crystal & symmetry & case & method & remark & result \\
\hline
AmCsSe$_{2}$ & No. 166 & - & ML-HSE06+D3 & - & estimated band gap E$_{g}$ 1.01 eV \\
Rb$_{2}$Bi$_{2}$S$_{3}$O$_{9}$F$_{2}$ & No. 8 & fluorine hopping between interstitial positions, ion charge: -1, path: the easiest & ML-HSE06 on a learned potential's paths & - & migration barrier 0.26 eV \\
lanthanum (001) on a tantalum monoboride (111) substrate & - & - & ML-r2SCAN+rVV10 & this method failed a lab check & ideal work of separation (W$_{sep}$) 2.88 J m⁻² \\
iridium (001) on a lithium phosphate (110) substrate & - & - & ML-r2SCAN+rVV10 with HSE06 band edges & - & electron injection barrier 4.92 eV \\
GaAlSc$_{2}$ & No. 123 & - & ML-r2SCAN & - & shear modulus of elasticity 44.0 GPa \\
glassy As$_{19}$Sb$_{31}$Te$_{38}$S$_{12}$ (at.%) & - & - & ML-r2SCAN with HSE06's shift & a learned potential made the glass; this method failed a lab check & estimated optical band gap (Tauc) 0.72 eV \\
Sr$_{4}$N$_{2}$S & No. 62 & - & ML-r2SCAN & - & high-frequency relative permittivity 5.63 \\
Ti$_{7}$Co$_{6}$Ge$_{4}$Ru(311) slab & No. 227 & - & ML-BEEF-vdW, on RPBE's structures & - & ΔE$_{ads}$ of S* (DFT, BEEF-vdW) -3.32 eV \\
amorphous Sc41Ta38La14Si7 oxide & - & - & ML-r2SCAN & a learned potential made the glass & estimated bandgap energy with band tails included 3.94 eV \\
Ca$_{2}$Sr$_{2}$GeO$_{6}$ & No. 87 & - & ML-r2SCAN, without spin-orbit coupling, over all directions & - & effective mass of electrons 0.46 mₑ \\
In$_{0.1875}$Ga$_{0.8125}$As$_{0.25}$P$_{0.75}$/In$_{0.5}$Ga$_{0.5}$As$_{0.125}$P$_{0.875}$ interface, (001) orientation, at the in-plane lattice constant of GaAs & - & - & ML-HSE06 with spin–orbit coupling & this method failed a lab check & E$_{v}$(In$_{0.1875}$Ga$_{0.8125}$As$_{0.25}$P$_{0.75}$) - E$_{v}$(In$_{0.5}$Ga$_{0.5}$As$_{0.125}$P$_{0.875}$) 0.10 eV \\
strontium (001) on a Hf-terminated strontium hafnate (101) substrate & - & - & ML-r2SCAN+rVV10 & this method failed a lab check & ideal work of separation (W$_{sep}$) 1.32 J m⁻² \\